Task: estimate the ML-r2SCAN+rVV10 with HSE06 band edges result for the trigonal Sb2Te (0001)/tetragonal SnO (001) interface (remark: this method failed a lab check).
Answer: n-type SBH -0.1 eV